Ac2MgMnO6 (space group #12) was studied in ML-r2SCAN+U, where its ν equals 0.307.

MnY2Se4 (space group #12) was studied in ML-r2SCAN and PBEsol+U, where its frequency of the highest polar LO mode equals 246 cm⁻¹.

Within ML-HSE06, Sr2ScSbO6 (space group #148) is found to have an estimated Eg^dir (with SOC) of 5.83 eV.

MgTi2Cu6 (space group #191) was studied in ML-r²SCAN, where its interband ε2 at 3 eV equals 11.6.

RbKHfSe3 (space group #15) was studied in ML-HSE06, where its estimated band gap with SOC equals 2.56 eV.

Within ML-r²SCAN, Ru2NiB6 (space group #55) is found to have a reflectivity for light of wavelength 450 nm of 44.8 %.

CaAuInAl (space group Amm2) was studied in ML-r²SCAN, where its calculated density equals 7.15 g cm⁻³.

O_Se in Ba3BeSe4 (space group #31) (in the growth that favours it most) was studied in ML-r2SCAN with HSE06 band edges (remark: further charges may be stable), where its formation energy at the VBM for charge state +2 equals 1.44 eV.